ML estimates (not simulated directly):

Within ML-r²SCAN, MgSrPt8B2 (magnesium strontium platinum boride) (P6/mmm) is found to have a stiffness matrix element C13 of 127 GPa. Within ML-r²SCAN, BaBi2O4 (barium bismuth oxide) (Cmcm) is found to have a stiffness matrix element C13 of 57 GPa. Gd11V4O26 (P-1) was studied in ML-r2SCAN+U, where its stiffness matrix element C13 equals 89 GPa. Within ML-r²SCAN, Nb2TaRu (Ama2) is found to have a stiffness matrix element C13 of 138 GPa.